Estimated by a model fitted to DFT

Crystal & Case & Functional & Remark & Thermodynamic charge transition level (-2/-3) from the valence band [eV] \\
\hline
monoclinic HfO2 & Be_Hf-Ta_Hf pair & ML-HSE06 & shallow levels aren't counted & 5.54 \\